Approximate values: calculated results with some random noise added.

In this work, the electron barrier from the first layer into the second for the MgSeTe (Te fraction 0.0625)/CdMgS (Cd fraction 0.75) interface on InP(001) at the approximate HSE06 + SOC level is -1.08 eV.
When In0.0625Al0.75Ga0.1875N/AlN on Al0.25Ga0.75N(0001) is treated with approximate HSE06 + SOC, the electron barrier from the first layer into the second is 0.77 eV.
Based on approximate HSE06 + SOC, the electron barrier from the first layer into the second for the CdSSe (Se fraction 0.625)/ZnTe interface on GaSb(001) is estimated at about 1.40 eV.
The approximate HSE06 + SOC data give the electron barrier from the first layer into the second for Si0.875Sn0.125/Ge0.96875Sn0.03125 on Si0.25Ge0.75(001) as about 0.5 eV.
